| Crystal | Theory | Remark | Schottky barrier height for electrons [eV] |
|---|---|---|---|
| interface between VB and Ge(110) | ML-r2SCAN with HSE06 band edges | this method failed a lab check | 0.51 |